| Crystal | Symmetry | System | Functional | Remark | Result |
|---|---|---|---|---|---|
| Co2O3 (210) | Pbcn, no. 60 | - | ML-r2SCAN+U | - | surface energy 2.10 J/m² |
| TcAg2Zn | P-3m1, no. 164 | - | ML-r²SCAN | - | mean linear thermal expansion at 300 K 16.5 ppm/K |
| ZrIn3As3Pt9 | P-31c, no. 163 | V(Pt)^{×} center, Pt-rich | ML-r²SCAN | - | defect formation energy 0.71 eV |
| KCuO2(010) with a hexagonal Si3N4(11-20) overlayer, fit 3 | - | - | ML-r2SCAN+rVV10 with HSE06 band edges | - | valence offset (film less substrate) 0.40 eV |
| CsRbZrTe3 | P21/c, no. 14 | - | ML-G0W0 with spin-orbit coupling | - | predicted band gap 1.62 eV |
| Cd2Bi2Sb2TeSe | C2/m, no. 12 | at 300 K | ML-r2SCAN+rVV10 | - | isotopically pure lattice thermal conductivity 1.28 W/(m K) |
| CdInPS | R3m, no. 160 | Sn(In) center | ML-HSE06 | further charges may be stable | transition level above valence band (+1/0) 1.57 eV |
| SrLa2HfSiO8 | C2/m, no. 12 | - | ML-r²SCAN | - | mean lattice thermal conductivity with one isotope of each element at 300 K by the Boltzmann equation in r2SCAN 2.26 W/(m K) |
| Y7Tl2B10 (10-1) | P-1, no. 2 | - | ML-r²SCAN | - | surface energy 1.26 J/m² |
| non-crystalline gallium-silicon-antimony (74 at.% Ga, 14 at.% Si and 12 at.% Sb) | - | - | ML-r2SCAN+D3 | a learned potential made the glass | predicted gap without tail states 1.56 eV |
| InTaO4(110) with a Cu3TaSe4(110) overlayer | - | - | ML-r2SCAN+rVV10 with HSE06 band edges | - | valence offset (film less substrate) 2.93 eV |
| Ti2Fe3Si | P63/mmc | - | ML-r²SCAN | - | resistivity at 300 K 34.5 μΩ cm |
| SrCaAgSb | F-43m, no. 216 | - | ML-HSE06 | - | predicted band gap 0.22 eV |
| non-crystalline cobalt-titanium-iridium (49 at.% Co, 41 at.% Ti and 10 at.% Ir) | - | - | ML-r²SCAN | a learned potential made the glass | density 8.39 g/cm³ |
| amorphous Zr61Si29Ti10 oxide | - | - | ML-r²SCAN | a learned potential made the glass | static dielectric constant 15.8 |
| amorphous Si32Al32Ca21P15 oxide | - | - | ML-r2SCAN+rVV10 | a learned potential made the glass | formation energy -3.07 eV/atom |
| AgTi in contact with HfSiO4 | - | - | ML-r²SCAN | a learned potential made the glass; this method failed a lab check | effective work function 3.96 eV |
| CaMg3Hg4Se8 | P63, no. 173 | - | ML-r2SCAN+rVV10 | - | mean electron mass 0.150 electron masses |
| TaNbN4 (010) | Pmmm, no. 47 | - | ML-r²SCAN | - | surface energy 0.78 J/m² |
| Fr5Cs10Ag3Sb6 | P4bm, no. 100 | - | ML-r²SCAN | - | electronic permittivity by r2SCAN 6.04 |
| B in Ni at 600 K | - | - | ML-r²SCAN | - | free energy of segregation to grain boundaries -1.62 eV |
| film of SrGa4(112) on TaP(001) | - | - | ML-r2SCAN+rVV10 | this method failed a lab check | work of separation 3.25 J/m² |
| Pt(001) on NaTaO3(120) (orthorhombic perovskite structure) | - | - | ML-r2SCAN+rVV10 with HSE06 band edges | - | electron barrier 1.01 eV |
| Sc2Ru5GeSi2 | P4/mbm | - | ML-r²SCAN | - | plasma frequency 3.12 eV |
| Bi2OF4 | P21/m | - | ML-r2SCAN+rVV10, averaged at 300 K | - | mean hole mass 3.05 mₑ |
| ZrNi2Ga/AlGaAs2(001) Schottky contact | - | - | ML-r2SCAN with HSE06 band edges | this method failed a lab check | electron barrier 0.75 eV |
| Si19Zn10.4B7.4Ca1.9O61.3 glass | - | - | ML-r²SCAN | a learned potential made the glass | static dielectric constant 5.98 |
| PbO | Pbcm, no. 57 | La(Pb) center | an ML model of the study of a defect (r2SCAN+rVV10, against HSE06's band edges) | further charges may be stable | defect's formation energy in mid-gap, under the growth that favours it 0.59 eV |
| SiC(110) (zinc blende type) with a Fe(110) overlayer | - | - | ML-r2SCAN+rVV10 | this method failed a lab check | work of separation 3.82 J/m² |
| Al0.875In0.125N/Ga0.1875Al0.8125N heterojunction on a (10−10) GaN substrate | - | - | ML-HSE06+SOC | this method failed a lab check | electron barrier from the first layer into the second 0.35 eV |
| Ac2Pu10As3Se12 | Immm, no. 71 | - | ML-r²SCAN | - | bulk modulus 60 GPa |
| C8H7BrClNO | P21/c, no. 14 | - | ML-r2SCAN+rVV10, without spin-orbit coupling, averaged at 300 K, over all directions | - | mean hole mass 6.5 mₑ |